Estimated by a model fitted to DFT

formula  symmetry  case  method  remark  0/-1 ionization level above the VBM [eV]
4H-SiC  P63mc  Ga_Si-Ni_i complex  ML-estimated HSE06  shallow levels aren't counted  1.71